Crystal & Symmetry & Theory & Result \\
\hline
Ta$_2$Ni contact to O-terminated diamond(111) & - & ML-r2SCAN & interface energy per unit area -4.78 J m⁻² \\
SrPdSb$_2$ & Cmcm & ML-r2SCAN & predicted band gap 0.00 eV \\